Surrogate-model predictions

Compound	Symmetry	Case	Method	Result
2H-aluminum nitride	-	antimony–silicon complex (Sb(Al)–Si(Al))	ML-estimated HSE06	binding energy (positive if they attract) (Fermi level at mid-gap) -1.02 eV
monoclinic zirconium dioxide	-	tantalum–tantalum complex (Ta(Zr)–Ta(Zr))	ML-HSE06	binding energy (positive if they attract) (Ta_Zr(0) + Ta_Zr(0) + e⁻ → Ta_Zr–Ta_Zr(-1)) 0.18 eV
rutile stannic oxide	P4₂/mnm, No. 136	nitrogen–manganese complex (N(O)–Mnᵢ)	ML-predicted HSE06	binding energy (positive if they attract) (N_O(0) + Mn_i(+3) → N_O–Mn_i(+3)) 1.21 eV
diamond (carbon)	-	aluminum–manganese complex (Al(C)–Mnᵢ)	ML-predicted HSE06	binding energy (positive if they attract) (Fermi level at the valence band's top) 2.37 eV